Rough figures, taken from calculations and perturbed at random

We ran approximate HSE06 on N vacancy in bulk hexagonal BN and found that its CBM-referenced depth of ε(0/-1) is 0.87 eV.